compound  space group  case  theory  remark  trap level Et − Ev (0/−) [eV]
K3TbSi2O7  P63/mcm  K on Tb's site  ML-HSE06  further charges may be stable; 4f levels left out  0.74
ScAl7P8  #115  substitutional Nb on the Sc site (Nb_Sc)  ML-HSE06  further charges may be stable  2.28
HoGaTeO6  #149  antisite Ga on the Ho sublattice (Ga_Ho)  ML-r²SCAN with HSE06 band edges  further charges may be stable; 4f levels left out  4.54
BaSiN2  #64  substitutional Ce on the Ba site (Ce_Ba)  ML-HSE06  further charges may be stable  3.68